Crystal & Space group & Case & Method & Mean in-plane tensile surface stress [N/m] \\
\hline
gallium trifluoride & C2/c & (31$\bar{1}$) face & ML-r2SCAN+U & 0.08 \\
Pd6CuIn & P4/mmm & (110) surface & ML-r²SCAN & 1.84 \\
Ta$_2$MnB$_2$ & P4/mbm & (211) face & ML-r²SCAN & 3.34 \\
Al2Se3 & R-3m & (11-26) surface & ML-r2SCAN+rVV10 & 0.45 \\
Ba4Sb14O23 & Cmmm & (100) surface & ML-r²SCAN & 0.04 \\
Y$_2$Te$_3$O$_{12}$ & Pbcn & (100) face & ML-r²SCAN & 0.54 \\
Zr$_2$WOs$_3$ & R$\bar{3}$m & (02$\bar{2}$1) face & ML-r²SCAN & 3.11 \\
Zr$_5$NiSb$_3$ & P6$_3$/mcm & (0001) face & ML-r²SCAN & 1.48 \\